Calculated results with some random noise added

A Be_Ga-V_Ga pair in GaAs was studied in approximate HSE06 hybrid DFT (remark: Be_Ga–v_Ga can rearrange into a lower defect; v_Ga can rearrange into a lower defect), where its pairing energy for (Be_Ga-V_Ga)⁴⁻ from Be_Ga⁻ + V_Ga³⁻ (isolated defects minus complex) equals -0.79 eV.
Within approximate HSE06 hybrid DFT, an Al_Ge-Si_Ge pair in alpha-quartz GeO₂ (P3₁21) is found to have a pairing energy for EF = Ev + Eg/2 (isolated defects minus complex) of -0.1 eV.
A N_O-W_In pair in ZnGaInO₄ (P2/m) (alloy in an ordered configuration) was studied in approximate HSE06 hybrid DFT (remark: N_O–W_In(+5) is lower with its parts further apart; the host may rearrange around N_O–W_In(+5); N_O–W_In(+5) may not be converged; the host may rearrange around N_O(+2); W_In(+3) may not be converged), where its pairing energy for (N_O-W_In)⁵⁺ from N_O²⁺ + W_In³⁺ (isolated defects minus complex) equals -0.64 eV.
Within approximate HSE06 hybrid DFT, a P_Si-P_Si pair in Si is found to have a pairing energy for (P_Si-P_Si)⁰ from P_Si⁺ + P_Si⁺ + 2 e⁻ (isolated defects minus complex) of 0.03 eV.
An As_Si-Cᵢ pair in 4H-SiC (P6₃mc) was studied in approximate HSE06 hybrid DFT, where its pairing energy for (As_Si-Cᵢ)²⁺ from As_Si⁺ + Cᵢ⁺ (isolated defects minus complex) equals -0.54 eV.
An In_Ge-P_Ge pair in Ge was studied in approximate HSE06 hybrid DFT, where its pairing energy for EF = Ev + Eg/2 (isolated defects minus complex) equals 0.86 eV.
Within approximate HSE06 hybrid DFT, Ge on Ga's site next to interstitial F in wurtzite GaN (P63mc) (remark: F_i can rearrange into a lower defect) is found to have a pairing energy for neutral defects (isolated defects minus complex) of 2.76 eV.
Within approximate HSE06 hybrid DFT, a V_Hf-V_O pair in monoclinic HfO₂ (P2₁/c) (remark: v_Hf–v_O(-4) may not be converged; v_Hf(-4) may not be converged) is found to have a pairing energy for (V_Hf-V_O)⁴⁻ from V_Hf⁴⁻ + V_O⁰ (isolated defects minus complex) of 0.54 eV.
Within approximate HSE06 hybrid DFT, a Sr_La-Hᵢ pair in rhombohedral AlLaO₃ (R3̄c) is found to have a pairing energy for (Sr_La-Hᵢ)⁺ from Sr_La⁰ + Hᵢ⁺ (isolated defects minus complex) of 0.18 eV.
An Al_Si-C_N pair in beta-Si₃N₄ was studied in approximate HSE06 hybrid DFT, where its pairing energy for (Al_Si-C_N)⁰ from Al_Si⁻ + C_N⁺ (isolated defects minus complex) equals 0.71 eV.
A S_O-Znᵢ pair in ZnO was studied in approximate HSE06 hybrid DFT, where its pairing energy for neutral defects (isolated defects minus complex) equals -0.01 eV.
Within approximate HSE06 hybrid DFT, an Y_Al-Zn_Al pair in AlN is found to have a pairing energy for (Y_Al-Zn_Al)⁰ from Y_Al⁰ + Zn_Al⁰ (isolated defects minus complex) of 0.44 eV.
Ga on Sn's site next to N on O's site in rutile SnO2 (P42/mnm) was studied in approximate HSE06 hybrid DFT (remark: Ga_Sn–N_O(+3) has rearranged away from the named sites; N_O(+4) may not be converged; the host may rearrange around N_O(+4)), where its pairing energy for (Ga_Sn-N_O)³⁺ from Ga_Sn⁻ + N_O⁴⁺ (isolated defects minus complex) equals 4.13 eV.
Within approximate HSE06 hybrid DFT, a vacancy of Zn next to a vacancy of Zn in zinc-blende ZnSe (F-43m) (remark: v_Zn–v_Zn can rearrange into a lower defect) is found to have a pairing energy for (V_Zn-V_Zn)⁴⁻ from V_Zn²⁻ + V_Zn²⁻ (isolated defects minus complex) of -1.22 eV.
C on O's site next to Ge on Zr's site in monoclinic ZrO2 (P21/c) was studied in approximate HSE06 hybrid DFT (remark: the host may rearrange around C_O(+4)), where its pairing energy for (C_O-Ge_Zr)⁴⁺ from C_O⁴⁺ + Ge_Zr⁰ (isolated defects minus complex) equals 2.63 eV.
An O_N-Hᵢ pair in zinc-blende BN was studied in approximate HSE06 hybrid DFT, where its pairing energy for n-type limit, EF = Ec (isolated defects minus complex) equals 1.44 eV.
A V_O-Hᵢ pair in hafnon (HfSiO₄) was studied in approximate HSE06 hybrid DFT (remark: some electrons of v_O(-3) may be the host's own), where its pairing energy for n-type limit, EF = Ec (isolated defects minus complex) equals -0.12 eV.
Within approximate HSE06 hybrid DFT, a Se_P-Hᵢ pair in InP is found to have a pairing energy for (Se_P-Hᵢ)²⁺ from Se_P⁺ + Hᵢ⁺ (isolated defects minus complex) of -0.63 eV.
Within approximate HSE06 hybrid DFT, a P_C-Si_C pair in C (Fd3̄m) (remark: the host may rearrange around P_C–Si_C(-3)) is found to have a pairing energy for n-type limit, EF = Ec (isolated defects minus complex) of -0.83 eV.
Al on Hf's site next to Ti on Hf's site in HfZrO4 (Pc) (an ordered alloy) was studied in approximate HSE06 hybrid DFT (remark: Al_Hf–Ti_Hf(+1) can rearrange into a lower defect; Al_Hf–Ti_Hf can rearrange into a lower defect; the host may rearrange around Al_Hf–Ti_Hf(+1)), where its pairing energy for (Al_Hf-Ti_Hf)⁺ from Al_Hf⁰ + Ti_Hf⁺ (isolated defects minus complex) equals 0.36 eV.
Within approximate HSE06 hybrid DFT, a V_Zn-V_Zn pair in zinc-blende ZnS (F4̄3m) (remark: v_Zn–v_Zn(+1) can rearrange into a lower defect; the host may rearrange around v_Zn–v_Zn(+1); v_Zn–v_Zn can rearrange into a lower defect; the host may rearrange around v_Zn(+1)) is found to have a pairing energy for p-type limit, EF = Ev (isolated defects minus complex) of 1.4 eV.
Hf on Ga's site next to interstitial O in β-Ga2O3 (C2/m) was studied in approximate HSE06 hybrid DFT, where its pairing energy for (Hf_Ga-Oᵢ)²⁺ from Hf_Ga⁺ + Oᵢ⁺ (isolated defects minus complex) equals -0.16 eV.
Within approximate HSE06 hybrid DFT, a Ge_Al-Mg_Al pair in alpha-Al₂O₃ (R3̄c) is found to have a pairing energy for neutral defects (isolated defects minus complex) of 6.34 eV.
A C_O-Sn_Si pair in α-quartz SiO₂ (P3₂21) was studied in approximate HSE06 hybrid DFT (remark: C_O–Sn_Si(+2) may not be converged; the host may rearrange around C_O–Sn_Si(+2)), where its pairing energy for (C_O-Sn_Si)²⁺ from C_O²⁺ + Sn_Si⁰ (isolated defects minus complex) equals 2.56 eV.